Estimates for ideal, clean interfaces

With ML-estimated r2SCAN+rVV10, we obtain for GdNbO4(110) on top of Si(111) a work of separation W_sep of 1.6 J/m2.